compound, functional, unrelaxed work of separation [J/m²]
Ti3C2Cl2 contact to single-layer Bi2Se3, ML-r2SCAN+rVV10, 0.2